These calculated values have been blurred a little, so none is exact.

For a system consisting of Se replacing As or P at the interface of In$_{0.5}$Al$_{0.5}$As grown on InP(001) (incorporated dose: 0.72x10^14 at/cm2), the approximate r²SCAN segregation energy from bulk InP is about -0.03 eV.
In the approximate HSE06 description of the C$_{\mathrm{Si}}$-Ti$_{\mathrm{Si}}$ associate in 4H-silicon carbide, the binding energy for neutral pair from neutral constituents (isolated defects minus complex) is about 0.07 eV.
The hole barrier from In$_{0.125}$Al$_{0.3125}$Ga$_{0.5625}$N into GaN for In0.125Al0.3125Ga0.5625N/GaN on GaN(10−10) (remark: this method failed a lab check: barrier for holes), according to approximate HSE06 with spin–orbit coupling, is 0.04 eV.
Modelling the F$_{\mathrm{O}}$-O$_{\mathrm{i}}$ associate in beta-gallium oxide (remark: the host may rearrange around F_O–O_i(+1); F_O–O_i(-1) has rearranged away from the named sites) with approximate HSE06, one finds that the (+1/-1) thermodynamic transition level above the valence band edge is about 1.57 eV.
In approximate PBE0, the binding energy for Sn$_{\mathrm{Ga}}^{•}$ + Zn$_{\mathrm{Ga}}^{×}$ → (Sn$_{\mathrm{Ga}}$-Zn$_{\mathrm{Ga}}$)$^{•}$ (isolated defects minus complex) associated with the Sn$_{\mathrm{Ga}}$-Zn$_{\mathrm{Ga}}$ associate in IGZO (P2/m, ordered alloy structure) is 0.08 eV.
Within the approximate HSE06 approximation, the segregation energy from bulk Si for interfacial O_i in Si$_{0.75}$Ge$_{0.25}$/Si(001) (incorporated dose: 1.69x10^14 at/cm2) (remark: the alloy is an ordered stand-in; a nearly equal site gives another shift) takes the value -0.1 eV.
Result for Ru$_{\mathrm{i}}$ migration in 4H-silicon carbide (P6$_3$mc, neutral), approximate r²SCAN level, migration energy for two-dimensional diffusion in the (0 0 1) plane: 1.7 eV.
For the electron barrier from ZnS$_{0.5}$Te$_{0.5}$ into AlAs$_{0.0625}$P$_{0.75}$Sb$_{0.1875}$ of the ZnS$_{1-x}$Te$_x$ (x = 0.5)/AlAs$_{0.0625}$P$_{0.75}$Sb$_{0.1875}$ heterojunction, coherently strained to (110)-oriented Ge (remark: this method failed a lab check: barrier for electrons), approximate HSE06 with spin–orbit coupling yields -0.36 eV.
The table lists the approximate HSE06 (+1/-1) thermodynamic transition level below the conduction band edge for the N$_{\mathrm{O}}$-V$_{\mathrm{O}}$ associate in IGZO (P2/m, ordered alloy structure) as about -0.09 eV.
Evaluating the binding energy for neutral pair from neutral constituents (isolated defects minus complex) for the Ge$_{\mathrm{Al}}$-Zr$_{\mathrm{Al}}$ associate in sapphire (alumina) with approximate HSE06 gives 2.49 eV.
For a system consisting of the La$_{\mathrm{Zr}}$-Si$_{\mathrm{Hf}}$ associate in ordered Hf$_{0.5}$Zr$_{0.5}$O$_2$ (Pc, ordered alloy structure) (remark: the host may rearrange around La_Zr–Si_Hf(+1)), the approximate r²SCAN (+1/0) thermodynamic transition level above the valence band edge is 0.59 eV.
The short answer is that the approximate HSE06 binding energy for neutral pair from neutral constituents (isolated defects minus complex) for the Al$_{\mathrm{Zr}}$-N$_{\mathrm{O}}$ associate in ordered Hf$_{0.5}$Zr$_{0.5}$O$_2$ (Pc, ordered alloy structure) is 1.83 eV.
Result for N on O's site next to N on O's site in HfZrO4 (Pc, an ordered alloy), approximate r²SCAN level, metastable (-1/-2) thermodynamic transition level above the valence band edge: about 1.51 eV.
The entry for a film of tetragonal dimolybdenum boride (101) on rhombohedral molybdenum disulfide (0001) (remark: this method failed a lab check: a barrier's change between two metals on one substrate) records the approximate r²SCAN+rVV10 with HSE06 band edges φ$_{Bp}$ as about 0.7 eV.
For the (+3/+2) thermodynamic transition level above the valence band edge for the C$_{\mathrm{O}}$-Hf$_{\mathrm{Al}}$ associate in α-alumina (R$\bar{3}$c), the approximate PBE0 value is 2.6 eV.
